Predictions of a model fitted to DFT for real and hypothetical materials (not calculations).

When a N_O center in Ba₄Hf₃O₁₀ (I4/mmm) is calculated with ML-HSE06 (remark: further charges may be stable), the transition level ε(-/0) measured from the VBM is 2.0 eV.